A fitted model's guesses (not first-principles results):

Calculations on CuZn (110) on a CeO2 (110) substrate with ML-r2SCAN+rVV10 with HSE06 band edges yield an electron Schottky barrier of 0.89 eV.
With ML-r2SCAN+rVV10 with HSE06 band edges, we obtain for Cu (001) on an Y2Si2O7 (110) substrate an electron Schottky barrier of 2.38 eV.
With ML-r2SCAN+rVV10 with HSE06 band edges, we obtain for Al3Sc(111) on Bi2O3(−101) (bismite structure) an electron Schottky barrier of 1.10 eV.
Calculations on RuAl (110) on a La-terminated La2SiO5 (010) substrate with ML-r2SCAN+rVV10 with HSE06 band edges yield an electron Schottky barrier of 2.38 eV.
With ML-r2SCAN+rVV10 with HSE06 band edges, we obtain for Cd (0001) on a Ca-terminated CaZrO3 (010) substrate an electron Schottky barrier of 2.12 eV.
With ML-r2SCAN+rVV10 with HSE06 band edges, we obtain for NiAl (110) on a rutile-type GeO2 (101) substrate an electron Schottky barrier of 0.47 eV.
Calculations on NiAl (110) on a Li3PO4 (110) substrate with ML-r2SCAN+rVV10 with HSE06 band edges yield an electron Schottky barrier of 4.49 eV.
With ML-r2SCAN+rVV10 with HSE06 band edges, we obtain for Tl (0001) on an α-silicon nitride-type Si3N4 (10−10) substrate an electron Schottky barrier of 4.05 eV.
Calculations on Ru (0001) on a CaMoO4 (112) substrate with ML-r2SCAN+rVV10 with HSE06 band edges yield an electron Schottky barrier of 0.81 eV.
With ML-r2SCAN+rVV10 with HSE06 band edges, we obtain for Re (0001) on a quartz-type SiO2 (0001) substrate an electron Schottky barrier of 2.69 eV.
With ML-r2SCAN+rVV10 with HSE06 band edges, we obtain for NiAl(110) on SnO2-ended BaSnO3(001) (cubic perovskite structure) an electron Schottky barrier of -0.31 eV.
With ML-r2SCAN+rVV10 with HSE06 band edges, we obtain for Pd (111) on a LaGaO3 (100) substrate an electron Schottky barrier of 2.61 eV.
With ML-r2SCAN+rVV10 with HSE06 band edges, we obtain for Au (111) on a BaSO4 (100) substrate an electron Schottky barrier of 4.07 eV.
With ML-r2SCAN+rVV10 with HSE06 band edges, we obtain for Pd(111) on NaTaO3(010) (orthorhombic perovskite structure) an electron Schottky barrier of 1.05 eV.
Calculations on Ir (111) on an YPO4 (100) substrate with ML-r2SCAN+rVV10 with HSE06 band edges yield an electron Schottky barrier of 4.24 eV.
With ML-r2SCAN+rVV10 with HSE06 band edges, we obtain for Ga(010) on MgO(001) (rock salt structure) an electron Schottky barrier of 4.43 eV.
With ML-r2SCAN+rVV10 with HSE06 band edges, we obtain for Sb(0001) on YTaO4(010) (M′-fergusonite structure) an electron Schottky barrier of 1.52 eV.
With ML-r2SCAN+rVV10 with HSE06 band edges, we obtain for Tl (0001) on a CaWO4 (001) substrate an electron Schottky barrier of 0.81 eV.
Calculations on Ir (001) on a Li2O (111) substrate with ML-r2SCAN+rVV10 with HSE06 band edges yield an electron Schottky barrier of 4.44 eV.
With ML-r2SCAN+rVV10 with HSE06 band edges, we obtain for Cd(0001) on BN(110) (zinc blende structure) an electron Schottky barrier of 1.84 eV.
With ML-r2SCAN+rVV10 with HSE06 band edges, we obtain for Fe (110) on a SrO-terminated SrTiO3 (001) substrate an electron Schottky barrier of 0.27 eV.
Calculations on CoAl (110) on a La2O3 (0001) substrate with ML-r2SCAN+rVV10 with HSE06 band edges yield an electron Schottky barrier of 2.12 eV.
With ML-r2SCAN+rVV10 with HSE06 band edges, we obtain for W (110) on a Ti-terminated PbTiO3 (100) substrate an electron Schottky barrier of 0.41 eV.
With ML-r2SCAN+rVV10 with HSE06 band edges, we obtain for In (101) on a CuAlO2 (01−12) substrate an electron Schottky barrier of 1.35 eV.